Within ML-r2SCAN+rVV10, glassy In26.2Si5.8Sn4.2Zn2.3O61.5 (remark: a learned potential made the glass) is found to have a Young's modulus E of 103 GPa.